Rough figures, taken from calculations and perturbed at random.

Turning to Al on Ge's site next to F on O's site in rutile GeO2 (P42/mnm), the approximate r²SCAN E_rel (lowest found at r = 4.33 Å, q = 0, zero at the nearest pair) amounts to 0.3 eV.
Evaluating the valence-band edge of Zr3GeO8 above that of Si2N2O for a tetragonal Zr3GeO8(001)/orthorhombic Si2N2O(110) stack with approximate r2SCAN+rVV10 with HSE06 band edges gives about -1.29 eV.
The predicted E_mig along [0 0 1] for N interstitial migration in α-quartz GeO2 (#152, charge state +3), using approximate HSE, is 1.2 eV.
The predicted E_rel (lowest found at r = 4.35 Å, q = +4, zero at the nearest pair) for the Cl–N complex (Cl_C–N_C) in 4H-SiC (remark: Cl_C–N_C(+4) may not be converged), using approximate r²SCAN, is -0.6 eV.
For a system consisting of the Cl–Ge complex (Cl_O–Ge_Zr) in monoclinic ZrO2 (#14), the approximate r²SCAN metastable (3+/2+) defect level above the top of the valence band is about -0.6 eV.
For the conduction-band edge of AlAs0.625P0.375 above that of Al0.8125Ga0.1875P0.8125Sb0.1875 of Al0.8125Ga0.1875P0.8125Sb0.1875/AlAs0.625P0.375 on AlAs0.625P0.375(001), approximate HSE06 with spin–orbit coupling yields 0.12 eV.
Evaluating the E_seg relative to the bulk for sample 15 of the Si/amorphous Ti0.50Si0.50 junction with Si replaced by Ga at site 8 of the film (neighbour shell of 7 Ti and 2 Si) with approximate HSE06 with spin–orbit coupling gives -0.65 eV.
For the metastable (1-/2-) defect level below the bottom of the conduction band of the C–Lu complex (C_O–Lu_Hf) in monoclinic HfO2 (#14), approximate HSE yields 2.11 eV.
